Calculated results with some random noise added

Compound	Symmetry	Case	Method	Remark	Result
ZB GaAs	-	complex of Mg in place of one Ga atom and a missing Ga atom	approximate HSE06	Mg_Ga–v_Ga(0) can rearrange into a lower defect; the host may rearrange around Mg_Ga–v_Ga(0); Mg_Ga–v_Ga can rearrange into a lower defect; v_Ga can rearrange into a lower defect	neutral complex dissociation energy 0.67 eV
zinc-blende InP	F-43m	extra, interstitial H atom paired with a H atom at an interstitial site	approximate HSE06	-	binding energy (positive if they attract) (H_i(+1) + H_i(+1) → H_i–H_i(+2)) -0.45 eV
beta-Si3N4	-	Ge substituting for Si immediately neighbouring Hf substituting for Si	approximate HSE06	-	thermodynamic 0/-2 level above the valence band 4.44 eV
4H-SiC	-	vacancy left by a missing Si atom adjacent to F occupying one C site	approximate HSE06	v_Si can rearrange into a lower defect	binding energy, neutral complex from neutral partners 5.2 eV